Estimates, from a fitted model

# ML-estimated forbidden gap [eV]; ML-estimated highest phonon frequency [cm^-1]; ML-estimated melting point [K]; ML-estimated formation enthalpy [eV atom⁻¹]; ML-estimated Debye temperature [K]
K2Mo3Se2.4S0.6O16 3.13, 1076, 864, -1.68, 290
HoLa₃Se₆ 1.36, 212, 1866, -2.21, 230
Ba₀.₈₆Sn₀.₂Se₀.₈Te₀.₁₄ 1.77, 177, 1622, -1.88, 190
Er(AlS₂)₃ 3.05, 489, 1459, -1.59, 340
CdNb2V2O11 2.37, 988, 1527, -2.49, 400
KSrBr₃ 6.21, 175, 920, -2.31, 160
Cs₉Tl₂Bi₆Br₂₉ 2.45, 188, 880, -1.32, 120
K₂Hg₃S₄ (Ibam, No. 72) 2.55, 331, 987, -0.68, 160
Er₂MgAl₂Ga₂Se₁₀ 2.38, 384, 1291, -1.33, 240
Zn₀.₅₉Mg₀.₄₁Fe₂O₄ 1.92, 685, 1697, -1.91, 570
MgSiHgSe₄ 2.31, 444, 1121, -0.73, 200
Li6Zn4Al2Se16Sn3 2.06, 420, 1122, -0.93, 240
MnCN₂ 3.50, 1998, 1354, -0.21, 410
CsAl₀.₅W₁.₅O₆ 3.88, 1024, 1319, -2.45, 290
Cs3Sb1.76Bi0.24Cl9 2.87, 310, 888, -1.59, 150
Y0.3Bi1.7O3 2.89, 640, 1310, -1.63, 260
CdN₂ 2.19, 1686, 934, 0.29, 290
As₀.₉₇P₀.₀₃ 0.69, 320, 803, 0.00, 250
Na₀.₇₅Ag₀.₂₅Br 4.20, 147, 765, -1.51, 190
K₂HgTe₂ 1.90, 167, 887, -0.82, 130
Bi0.15Si0.85 0.46, 499, 1057, 0.09, 370
P₀.₅Bi₁.₅O₃ 3.14, 1001, 1214, -1.67, 260
CsCd₄As₅P₂ 1.02, 354, 952, -0.23, 200
Cs₂.₇Rb₀.₃Bi₂Cl₉ 3.14, 292, 883, -1.62, 140